MnTa<sub>4</sub>MgF<sub>24</sub> (P-31m)
functional: ML-r²SCAN and HSE06
ε<sub>∞</sub>: 2.1